Crystal	Symmetry	Functional	Remark	Result
orthorhombic HfTa<sub>5</sub>Ru<sub>6</sub>	Cmmm, #65	ML-DFT (r2SCAN)	-	E<sub>f</sub> -0.4 eV per atom
In<sub>0.125</sub>Ga<sub>0.875</sub>As<sub>0.9375</sub>P<sub>0.0625</sub>–ZnSe<sub>0.6875</sub>Te<sub>0.3125</sub> heterointerface on a (001) AlP<sub>0.75</sub>Sb<sub>0.25</sub> substrate	-	ML-HSE06 with spin–orbit coupling	this method failed a lab check	valence band step from ZnSe<sub>0.6875</sub>Te<sub>0.3125</sub> to In<sub>0.125</sub>Ga<sub>0.875</sub>As<sub>0.9375</sub>P<sub>0.0625</sub> 0.4 eV
tetragonal ZnSnP<sub>2</sub>(110)/orthorhombic Ag<sub>2</sub>SiO<sub>3</sub>(010) heterojunction	-	ML-r²SCAN+rVV10 with HSE06 band edges	-	valence band step from Ag<sub>2</sub>SiO<sub>3</sub> to ZnSnP<sub>2</sub> 0.9 eV
triclinic Sr<sub>3</sub>MoTe<sub>5</sub>	P-1, #2	ML-r²SCAN+rVV10	-	compression modulus 32 GPa
SrSmGa2BS7	P-1	ML-r²SCAN+rVV10	without LO-TO splitting	highest phonon wavenumber at q = 0 (without LO–TO splitting) 721 cm-1
non-crystalline B<sub>57</sub>C<sub>43</sub> (2.101 g/cc)	-	ML-r²SCAN+rVV10	a learned potential made the glass	formation energy E<sub>f</sub> 0.4 eV per atom
monoclinic Dy<sub>2</sub>ZnO<sub>4</sub>	C2/m, #12	ML-DFT (r2SCAN)	-	electronic part of the relative permittivity (ε<sub>el</sub>) 3.9
orthorhombic ZrNi<sub>2</sub>Zn<sub>3</sub>	Immm, #71	ML-DFT (r2SCAN)	-	E<sub>f</sub> -0.3 eV per atom